Estimates from a network trained on simulations for possibly hypothetical materials.

Formula	Symmetry	Case	Method	Remark	Result
orthorhombic La7Ru2Au2	No. 44	-	ML-r²SCAN	-	formation energy -0.44 eV per atom
rhombohedral Sr4Zr2WO12(10-17) slab	No. 148	-	ML-r²SCAN	-	surface energy 1.00 J/m²
GeMn2Te4 bilayer	-	-	ML-r²SCAN+rVV10	this method failed a lab check	interlayer separation energy 0.352 J/m²
orthorhombic SmErO3	No. 62	-	ML-r²SCAN	-	high-frequency dielectric constant 4.22
erbium monosilicide contact to zinc telluride (001)	-	-	ML-r²SCAN	-	interface energy per unit area -0.08 J/m²
orthorhombic MnMo2O6	No. 60	-	ML-r²SCAN+U	-	average electron effective mass 4.3 m_e
hexagonal Zr3B4Tl2(0001) slab	No. 187	-	ML-r²SCAN	-	electron work function 4.15 eV
trigonal ScP3O9	No. 156	temperature: 300 K	ML-r²SCAN	-	lattice thermal conductivity without isotope scattering 1.67 W/m·K
triclinic C10H6CuN6O8	No. 2	-	ML-r²SCAN	-	formation energy -0.20 eV per atom
amorphous Y-Si-Al-Ti-O (cation ratio Y:Si:Al:Ti = 59:25:11:5)	-	-	ML-r²SCAN	a learned potential made the glass	predicted band gap E_g including band-tail states 3.79 eV
HoZr3CdRh3	Pm-3m	neutral Zr vacancy, Zr-rich	ML-r²SCAN	-	formation energy 1.61 eV
cubic zinc sulfide (110)/tin selenide (100) (Pnma) junction	-	-	ML-r²SCAN+rVV10	this method failed a lab check	work of interfacial separation 0.29 J/m²
amorphous antimony-tellurium-selenium-sulfur (20 at.% Sb, 42 at.% Te, 12 at.% Se and 26 at.% S)	-	-	ML-r²SCAN with HSE06's shift	a learned potential made the glass; this method failed a lab check	predicted Tauc band gap 0.77 eV
ZnS0.625Te0.375–GaAs0.3125P0.6875 heterointerface, pseudomorphic on Ge(110)	-	-	ML-HSE06+SOC	this method failed a lab check	hole barrier from ZnS0.625Te0.375 into GaAs0.3125P0.6875 -0.32 eV
ML MoSi2N4/rhenium(0001)	-	-	ML-r²SCAN+rVV10 with HSE06 band edges	this method failed a lab check	Schottky barrier Φ_n 0.29 eV
gallium phosphide–Si0.75Ge0.25 heterointerface, pseudomorphic on Ge(110)	-	-	ML-HSE06+SOC	this method failed a lab check	hole barrier from GaP into Si0.75Ge0.25 -0.37 eV
KErTi2O6	Pmn21	(010) surface	ML-r²SCAN+rVV10	4f levels left out	VBM depth below vacuum 6.20 eV
rhombohedral Ca28Ga17Sb2Pd24	No. 160	-	ML-r²SCAN	-	formation energy -0.77 eV per atom
monoclinic CaBi	No. 11	-	ML-r²SCAN+rVV10	-	G-modulus 21.9 GPa
orthorhombic Ge8RhPd3	No. 21	-	ML-r²SCAN	-	bare plasma frequency ω_pl 3.86 eV
tetragonal Bi2InTe3	No. 139	-	ML-r²SCAN	-	resistivity ρ at 300 K 51 μΩ·cm
monoclinic AgTiNbO5	No. 12	-	ML-r²SCAN+U	without LO-TO splitting	ω_max(Γ) 912 cm^-1
orthorhombic BaYCuTe2Se	No. 63	temperature: 300 K	ML-r²SCAN+rVV10	-	lattice thermal conductivity without isotope scattering 2.23 W/m·K
orthorhombic Mg4FeSbO8	No. 65	temperature: 300 K	ML-r²SCAN+U	-	lattice thermal conductivity without isotope scattering 14.0 W/m·K